None of the values below was calculated or measured; each is a machine-learned estimate of what the named method would yield. Some random noise has been added.

For a layer of Au(001) on a substrate of LiYF4(112) (scheelite structure) with F at a coverage of 1 ML sandwiched between them (remark: not checked against measurements), ML-estimated r2SCAN gives the relaxed separation energy per unit area as 0.33 J/m2.
The value we adopt for the ML-estimated r2SCAN+rVV10 relaxed work of separation (cost per unit area of detaching the film, with the impurity on the more favourable face) of an overlayer of TiN(001) on PtSi(011) (MnP structure) with C at an areal density of 3.4 nm^-2 at the buried interface (remark: this method has passed no lab check, and failed one on pairs that react) is 1.57 J/m².
The value we adopt for the ML-estimated r2SCAN+rVV10 relaxed work of separation (impurity left on the energetically preferred surface) of MoO2(-101) (tugarinovite structure) coated with Cu(111), with an amount of F equivalent to 0.40 ML at the boundary (remark: this method has passed no lab check, and failed one on pairs that react) is 2.06 J/m2.
For reference, the ML-estimated r2SCAN+rVV10 work of separation (relaxed, with the impurity staying on whichever surface gives the lower energy) for Au(001) bonded to MoO2(010) (tugarinovite structure) with an amount of H equivalent to 0.45 ML in between (remark: this method has passed no lab check, and failed one on pairs that react) is 0.61 J/m2.
For the impurity-modified work of separation of a layer of TiN(001) on a substrate of TaN(10-10) (tungsten carbide structure) with 1.2e15 Cl atoms per square centimetre sandwiched between them (remark: not checked against measurements), ML-estimated r2SCAN yields 1.58 J/m2.
For the interfacial work of separation for a layer of Be(0001) on a substrate of B-ended NbB2(0001) (aluminium diboride structure) with 1.7 atoms of P per square nanometre sandwiched between them (remark: not checked against measurements), the ML-estimated r2SCAN value is 0.9 J/m².
The ML-estimated r2SCAN+rVV10 relaxed separation work (lower of the values for leaving the impurity on the film or on the substrate) for the NiAl(110)/ε-TaN-type TaN(11-20) stack with 1.3e15 Cl atoms per square centimetre between the layers (remark: this method has passed no lab check, and failed one on pairs that react) is 1.4 J/m2.
The impurity-modified work of separation that ML-estimated r2SCAN+rVV10 assigns to W(110) on aluminium diboride-type ScB2(10-11) with N at 8.4 atoms per nm² between them (remark: this method has passed no lab check, and failed one on pairs that react) is 3.5 J/m2.
